Formula; Space group; System; Method; Remark; Result
amorphous Al46La28Mg21Si5 oxide; -; -; ML-HSE06; a learned potential made the glass; estimated gap with tail states 5.1 eV
Y3Tl3H8; Immm; (130) surface; ML-r²SCAN; -; surface energy 0.5 J/m2
CdCu₂SiTe₂S₂; Fmm2; P_S defect, in the growth that favours it most; ML-r2SCAN with HSE06 band edges; further charges may be stable; formation energy with Fermi level in mid gap 0.6 eV
Nd3NiGaS7; P63; at 300 K; ML-r²SCAN; -; isotopically pure lattice thermal conductivity 1.8 W/(m K)